Q: What does ML-r2SCAN give for Y2Au3P [Pmm2, No. 25]?
A: The imaginary permittivity ε″ at 633 nm is 13.5.

Q: What does ML-r2SCAN give for HfRh3Al2 [P4/mmm, No. 123]?
A: The energy width ΔE of the hyperbolic window is 0.000 eV.

Task: estimate the ML-GW (G0W0 from HSE06) result for Be2MgSeS2 [Cmc21].
Answer: estimated Eg (with SOC) 5.26 eV

Q: What does ML-r2SCAN give for Sc2RuGeSn2 [P3m1]?
A: The maximum local magnetic moment is 0.154 μB.